Surrogate-model predictions

Compound	Symmetry	Case	Functional	Remark	Result
4H-SiC	P63mc	single Sb atom replacing Si adjacent to interstitial N	ML-HSE06	-	pair binding energy at total charge +1 -0.25 eV
α-Al2O3	R-3c	P on Al's site next to interstitial Cu	ML-predicted HSE06	-	complex binding energy for total charge -1 2.54 eV
monoclinic HfO2	-	Fe_Hf substitutional defect next to the Cd-on-Hf substitution	ML-predicted HSE06	shallow levels aren't counted	-3/-4 level relative to the VBM 3.88 eV
wurtzite GaN	-	Cu_i defect and an extra N atom between lattice sites side by side	ML-predicted HSE06	-	binding energy for all-neutral constituents 2.24 eV
HfZrO4	Pc	one Cr atom in an interstitial position directly beside a single Zr vacancy, an ordered alloy	ML-estimated HSE06	shallow levels aren't counted	transition level above valence band (+2/0) 1.69 eV
diamond cubic Si	Fd-3m	complex of an extra, interstitial Cu atom and interstitial Si	estimated HSE06	shallow levels aren't counted	transition level below conduction band (+2/+1) 1.02 eV
α-quartz SiO2	-	N on O's site next to P on O's site	ML-HSE06	shallow levels aren't counted	transition level above valence band (+2/+1) 1.72 eV
monoclinic ZrO2	-	nearest-neighbor pair of Se substituting for O and Ba replacing a Zr atom	ML-HSE06	-	binding energy (positive if they attract) (Ba_Zr(-2) + Se_O(+2) → Ba_Zr–Se_O(0)) 1.74 eV
bulk hexagonal BN	-	nearest-neighbor pair of oxygen on the nitrogen site and aluminum replacing a boron atom	ML-predicted HSE06	-	binding energy of the complex formed via Al_B(0) + O_N(0) → Al_B–O_N(0) 2.38 eV
β-Si3N4	-	C substituting for N with B on the Si sublattice as its nearest neighbour	ML-predicted HSE06	shallow levels aren't counted	transition level above valence band (+2/+1) 0.11 eV
rutile GeO2	-	nearest-neighbour configuration of a single Na atom replacing Ge and Ni substituting for Ge	ML-estimated HSE06	shallow levels aren't counted	transition level above valence band (0/-1) 0.9 eV
germanium	-	Ag-on-Ge substitution as a nearest neighbour of the Fe_i defect	ML-predicted HSE06	-	neutral binding energy 1.24 eV
wurtzite AlN	P63mc	single Li atom replacing Al next to Sn at a site normally held by Al	estimated HSE06	-	binding energy (attraction positive) for Li_Al(-2) + Sn_Al(+1) → Li_Al–Sn_Al(-1) 1.21 eV
rutile TiO2	-	substitutional sulfur on the oxygen sublattice next to an antimony atom occupying a titanium site	estimated HSE06	shallow levels aren't counted	ε(+1/0) referenced to the valence band edge 3.1 eV
zinc-blende GaAs	-	+1 state of the interstitial Pd atom	surrogate HSE06	-	migration enthalpy 0.28 eV
zircon, ZrSiO4	-	+2 state of interstitial Be atoms	ML-r2SCAN	-	migration barrier 0.37 eV